# Approximate values from a learned model for possibly hypothetical materials (not simulated directly)

[ML-r2SCAN+rVV10] CoSO3·5H2O [P1]: predicted energy band gap = 2.03 eV